{"compound": "LaScCo4In2", "space_group": "P-6m2, No. 187", "method": "ML-r²SCAN", "T_lum (film thickness 10 nm) [%]": 25}